Estimated by a model fitted to DFT

Calculations on Nb on Hf's site next to W on Hf's site in m-HfO2 with ML-predicted HSE06 yield a charge-conserving binding energy for Nb_Hf(+1) + W_Hf(0) → Nb_Hf–W_Hf(+1) of 0.05 eV.